amorphous In76Hf24 oxide by ML-r2SCAN+rVV10 (remark: a learned potential made the glass) => modulus of elasticity in tension 115 GPa
(HfO2)0.805(Lu2O3)0.149(TiO2)0.046 glass by ML-r2SCAN+rVV10 (remark: a learned potential made the glass) => modulus of elasticity in tension 140 GPa
N96H4 glass (at.%, mass density 3.152 g cm⁻³) by ML-r2SCAN+rVV10 (remark: a learned potential made the glass) => modulus of elasticity in tension 429 GPa
Al0.48La0.34Y0.12Nb0.06O0.985N0.383 glass by ML-r2SCAN+rVV10 (remark: a learned potential made the glass) => modulus of elasticity in tension 106 GPa
(TiO2)0.646(Al2O3)0.266(CaO)0.089 glass by ML-r2SCAN+rVV10 (remark: a learned potential made the glass) => modulus of elasticity in tension 131 GPa
Si0.82Ba0.18O1.463N0.238 glass by ML-r2SCAN+rVV10 (remark: a learned potential made the glass) => modulus of elasticity in tension 70 GPa
As37Te38Se25 glass by ML-r2SCAN+rVV10 (remark: a learned potential made the glass) => modulus of elasticity in tension 17.5 GPa
(ZrO2)0.59(La2O3)0.156(HfO2)0.254 glass by ML-r2SCAN+rVV10 (remark: a learned potential made the glass) => modulus of elasticity in tension 120 GPa
amorphous C49Si44H7 at 2.728 g/cm³ by ML-r2SCAN+rVV10 (remark: a learned potential made the glass) => modulus of elasticity in tension 279 GPa
amorphous Zn56Sn19Ga16Si9 oxide by ML-r2SCAN+rVV10 (remark: a learned potential made the glass) => modulus of elasticity in tension 103 GPa
Ge25Te32Se12S31 glass by ML-r2SCAN+rVV10 (remark: a learned potential made the glass) => modulus of elasticity in tension 17.1 GPa
(ZnO)0.491(SnO2)0.339(Ga2O3)0.135(In2O3)0.035 glass by ML-r2SCAN+rVV10 (remark: a learned potential made the glass) => modulus of elasticity in tension 112 GPa
In8Te19Se73 glass by ML-r2SCAN+rVV10 (remark: a learned potential made the glass) => modulus of elasticity in tension 17.0 GPa
amorphous Si55P33B12 oxide by ML-r2SCAN+rVV10 (remark: a learned potential made the glass) => modulus of elasticity in tension 55 GPa
Ge18Sb40Te24Se18 glass by ML-r2SCAN+rVV10 (remark: a learned potential made the glass) => modulus of elasticity in tension 25.9 GPa
(In2O3)0.405(ZnO)0.473(Al2O3)0.076(Ga2O3)0.046 glass by ML-r2SCAN+rVV10 (remark: a learned potential made the glass) => modulus of elasticity in tension 106 GPa
Ni77Sc9P14 glass by ML-r²SCAN (remark: a learned potential made the glass; the modulus is about 15% above a fully relaxed glass's) => modulus of elasticity in tension 117 GPa
Co63Ta16Si7B14 glass by ML-r²SCAN (remark: a learned potential made the glass; the modulus is about 15% above a fully relaxed glass's) => modulus of elasticity in tension 189 GPa
B52C6N38H4 glass (at.%, mass density 3.013 g cm⁻³) by ML-r2SCAN+rVV10 (remark: a learned potential made the glass) => modulus of elasticity in tension 527 GPa
Zr70B30 glass (at.%) by ML-r²SCAN (remark: a learned potential made the glass; the modulus is about 15% above a fully relaxed glass's) => modulus of elasticity in tension 106 GPa
amorphous Si46P40Ga14 oxide by ML-r2SCAN+rVV10 (remark: a learned potential made the glass) => modulus of elasticity in tension 57 GPa
amorphous Ta62Bi38 oxide by ML-r2SCAN+rVV10 (remark: a learned potential made the glass) => modulus of elasticity in tension 72 GPa
Ta0.53Ga0.47O1.19N0.56 glass by ML-r2SCAN+rVV10 (remark: a learned potential made the glass) => modulus of elasticity in tension 116 GPa
94.7SiO₂-5.3In₂O₃ glass (mol%) by ML-r2SCAN+rVV10 (remark: a learned potential made the glass) => modulus of elasticity in tension 65 GPa